Surrogate-model predictions

## cubic PtP2 (110) with a tetragonal SnO2 (100) overlayer
surrogate r2SCAN+rVV10 results
ideal work of separation (W_sep): 2.08 J/m^2

## β-Co (100) with a L12 ThRh3 (100) overlayer
surrogate r2SCAN+rVV10 results
ideal work of separation (W_sep): 4.7 J/m^2